Machine-learning estimates, not calculations

We ran ML-r2SCAN+rVV10 on P6<sub>3</sub>/mmc TlInS<sub>2</sub>(10-10) with an I4/mmm Sr<sub>3</sub>Ti<sub>2</sub>O<sub>7</sub>(001) overlayer and found that its work of separation is 0.55 J/m².
We ran ML-r2SCAN+rVV10 on Fd-3m NdPt<sub>2</sub>(110) with a P-3m1 Ag<sub>2</sub>F(10-10) overlayer and found that its work of separation is 2.55 J/m².
When R-3m CdCN2(11-20) on I-42m Ag2BaGeS4(110) is calculated with ML-r2SCAN+rVV10, the work of separation is 0.73 J/m².
We ran ML-r2SCAN+rVV10 on the Cd(0001)–rock salt-type VC(001) interface (remark: this method has passed no lab check, and failed one on pairs that react) and found that its work of separation is 1.05 J/m².
We ran ML-r2SCAN+rVV10 on Fm-3m Pt(100) on Fd-3m C(110) (remark: this method failed a lab check: work of separation) and found that its work of separation is 4.68 J/m².
We ran ML-r2SCAN+rVV10 on Fm-3m Pd(100) with a P-3m1 NiTe<sub>2</sub>(0001) overlayer and found that its work of separation is 2.42 J/m².
We ran ML-r2SCAN+rVV10 on P63/mmc Be(0001) on Fm-3m Cu(110) and found that its work of separation is 3.24 J/m².
We ran ML-r2SCAN+rVV10 on C2/m Sc<sub>2</sub>Si<sub>2</sub>O<sub>7</sub>(110) with a P4<sub>2</sub>/mnm MgF<sub>2</sub>(100) overlayer and found that its work of separation is 1 J/m².
When Fm-3m Li<sub>2</sub>Te(110) with a Pm-3m FeRh(100) overlayer is calculated with ML-r2SCAN+rVV10 (remark: this method failed a lab check: work of separation), the work of separation is 1.34 J/m².
When Cmcm Pd3S(111) on R-3m RbTmS2(10-14) is calculated with ML-r2SCAN+rVV10 (remark: this method failed a lab check: work of separation), the work of separation is 1.22 J/m².
We ran ML-r2SCAN+rVV10 on Pa-3 MgTe<sub>2</sub>(110) with a P4/mcc NbTe<sub>4</sub>(100) overlayer (remark: this method failed a lab check: work of separation) and found that its work of separation is 0.41 J/m².
When Fm-3m iridium(110) on Fm-3m potassium hexachloroplatinate (110) is calculated with ML-r2SCAN+rVV10 (remark: this method failed a lab check: work of separation), the work of separation is 1.41 J/m².
We ran ML-r2SCAN+rVV10 on Pm-3m RuAl(100) with a Fd-3m LaRu<sub>2</sub>(100) overlayer and found that its work of separation is 4.93 J/m².
We ran ML-r2SCAN+rVV10 on Pm-3m RbGeI<sub>3</sub>(100) with an I-4 Zr<sub>3</sub>Te(100) overlayer (remark: this method failed a lab check: work of separation) and found that its work of separation is 1.8 J/m².
We ran ML-r2SCAN+rVV10 on Pbcm PbO(100) with a P6<sub>3</sub>mc BeO(0001)B overlayer and found that its work of separation is 0.9 J/m².
We ran ML-r2SCAN+rVV10 on the Hf(0001)–β-YF3-type YF<sub>3</sub>(111) interface (remark: this method failed a lab check: a work of adhesion's change between two substrates) and found that its work of separation is 1.3 J/m².